Q: What does ML-DFT-r2SCAN give for CaIn2La5 (I4/mmm, No. 139)?
A: The free-carrier plasma energy without interband screening is 2.8 eV.

Q: What does ML-r2SCAN+rVV10 give for Ag25La2Te20Y3 (P1, No. 1)?
A: The predicted rate of change of the minimum vertical gap with the natural logarithm of volume is 0.3 eV.

Q: What does ML-DFT-r2SCAN give for Ag3Ba2Ga4Ge (P-4m2, No. 115)?
A: The ε_1 at 633 nm is -8.

Task: estimate the ML-DFT-r2SCAN result for Hf2W (P-3m1, No. 164).
Answer: absorption cross section per unit volume of a small sphere in water from 700 to 1350 nm 5.3 μm²/μm³

Task: estimate the ML-DD-r2SCANH with spin-orbit coupling result for GeO (P6_3/mmc, No. 194).
Answer: lowest direct band-to-band transition energy minus band gap in DD-r2SCANH 0.43 eV

Q: What does ML-DFT-r2SCAN give for Pr2Al7Ga2 (C2/m)?
A: The imaginary part of the interband dielectric function at 0.5 eV is 91.

Task: estimate the ML-DFT-r2SCAN result for CdS5Sr2Zr (Cmc2_1, No. 36).
Answer: hole effective mass along c 0.8 m_e

Q: What does ML-DFT-r2SCAN give for CaIr4In (F-43m)?
A: The lowest-energy plasmon is 14 eV.

Q: What does ML-r2SCAN+rVV10 give for AsF5 (I4/m)?
A: The predicted rate of change of the minimum vertical gap with the natural logarithm of volume is 0.1 eV.

Task: estimate the ML-DFT-r2SCAN result for InNi3Sn2 (P6/mmm, No. 191).
Answer: free-carrier plasma energy without interband screening 4.8 eV

Q: What does ML-DFT-r2SCAN give for CuPt5 (Cmmm, No. 65)?
A: The minimum unscreened ħω_p over polarizations is 5.0 eV.

Task: estimate the ML-r2SCAN+rVV10 result for Ba2AlSn2 (Ibam).
Answer: v_t 1.7 km s⁻¹